Surrogate-model predictions

Crystal	Space group	Case	Theory	Result
alpha-Al2O3	R-3c	Fe on Al's site next to Na on Al's site	surrogate HSE06	E_bind (positive if bound) for Fe_Al• + Na_Al× → (Fe_Al–Na_Al)• 0.94 eV
monoclinic HfO2	No. 14	niobium–nickel complex (Nb_Hf–Ni_i)	ML-HSE06	E_bind (positive if bound) for neutral pair from neutral constituents 0.41 eV
low quartz (SiO2)	-	copper–magnesium complex (CuSi–MgSi)	ML-HSE06	E_bind (positive if bound) for Cu_Si′′ + Mg_Si′′ → (Cu_Si–Mg_Si)′′′′ -1.97 eV
3C-SiC	No. 216	lutetium–cobalt complex (Lu_C–Co_i)	ML-estimated HSE06	E_bind (positive if bound) for neutral pair from neutral constituents 1.62 eV